Machine-learning estimates for possibly hypothetical materials (not calculations)

formula & space group & functional & result \\
\hline
Fr3Y2Rh3F18 & P4/ncc & ML-r2SCAN & predicted least direct gap slope with log volume -0.98 eV \\
triclinic CsTlGeS$_3$ & P$\bar{1}$ & ML-r2SCAN+rVV10 & hole density of states mass 2.82 m_e \\
tetragonal SrNiN & P4/mmm & ML-r2SCAN & permittivity at 633 nm (ε2) 3.7 \\
CaRh2Ge2 & I4/mmm & ML-r2SCAN & plasmonic quality −ε1/ε2 at 633 nm 0.04 \\